Machine-learning estimates, not calculations

| crystal | theory | remark | work of separation [J/m²] |
|---|---|---|---|
| P42/mnm IrO2(110) on Fm-3m YSb(100) | ML-r²SCAN+rVV10 | - | 2.48 |
| Ibam SiS2(100) on P-3m1 PtS2(0001) | ML-r²SCAN+rVV10 | - | 0.15 |
| I4/mmm Y2BiO2(001) on Fm-3m BaTe(100) | ML-r²SCAN+rVV10 | this method failed a lab check: work of separation | 0.78 |
| fcc Co(100)/tetragonal PdHg(110) interface | ML-r²SCAN+rVV10 | - | 2.77 |
| monoclinic Nb₂Se(100)/cubic Mo₃Ge(111) interface | ML-r²SCAN+rVV10 | - | 2.82 |
| fcc Au(100)/pyrite-type PdSb₂(100) interface | ML-r²SCAN+rVV10 | - | 1.72 |
| orthorhombic CoGe₂(110)/hexagonal Ta₄AlC₃(0001) interface | ML-r²SCAN+rVV10 | - | 4.42 |
| rock-salt LaBi(100)/fcc Th(110) interface | ML-r²SCAN+rVV10 | - | 1.38 |
| P63/mmc TiSe(10-10) on Fd-3m LaPt2(111) | ML-r²SCAN+rVV10 | - | 1.78 |
| tetragonal YSi₂(001)/rock-salt NdTe(100) interface | ML-r²SCAN+rVV10 | - | 1.22 |
| rhombohedral B₁₃C₂(0001)/monoclinic Ta₂O₅(100) interface | ML-r²SCAN+rVV10 | this method failed a lab check: work of separation | 2.92 |
| P63/mcm Ti5Si3(10-10) on F-43m AlSb(110) | ML-r²SCAN+rVV10 | this method failed a lab check: work of separation | 2.23 |